## BaK6Br8 (Fm-3m, cubic)
ML-r2SCAN+rVV10 shifted to the HSE06 gap results
direct-transition absorption coefficient α(589 nm): 0 per μm

## NdB3Br12 (P3_121, trigonal)
ML-r2SCAN+rVV10 shifted to the HSE06 gap results
direct-transition absorption coefficient α(589 nm): 0 per μm

## TiULi2N4 (P2/m, monoclinic)
ML-r2SCAN shifted to the HSE06 gap results
direct-transition absorption coefficient α(589 nm): 0 per μm

## HfBiNpO6 (P42nm)
ML-r2SCAN shifted to the HSE06 gap results
direct-transition absorption coefficient α(589 nm): 0 per μm

## Na2CuO9S2 (P2_12_12_1, orthorhombic)
ML-r2SCAN+U shifted to the HSE06 gap results
direct-transition absorption coefficient α(589 nm): 0 per μm

## YAB (C2/c, monoclinic)
ML-r2SCAN shifted to the HSE06 gap results
direct-transition absorption coefficient α(589 nm): 0 per μm

## Os2KY3O8 (P2/m, monoclinic)
ML-r2SCAN shifted to the HSE06 gap results
direct-transition absorption coefficient α(589 nm): 6 per μm

## Pb6Se5Te (C2/m, monoclinic)
ML-r2SCAN+rVV10 shifted to the HSE06 gap results
direct-transition absorption coefficient α(589 nm): 27 per μm

## Lu2CBr2 (P-3m1)
ML-r2SCAN shifted to the HSE06 gap + spin-orbit coupling results
direct-transition absorption coefficient α(589 nm): 15 per μm

## NaAsIBr3 (P-3m1, trigonal)
ML-r2SCAN+rVV10 shifted to the HSE06 gap results
direct-transition absorption coefficient α(589 nm): 0 per μm

## Li3Tl2Br5 (C2/m, monoclinic)
ML-r2SCAN+rVV10 shifted to the HSE06 gap results
direct-transition absorption coefficient α(589 nm): 0 per μm

## Mn2Bi3O7 (P2_1, monoclinic)
ML-r2SCAN+U shifted to the HSE06 gap results
direct-transition absorption coefficient α(589 nm): 0 per μm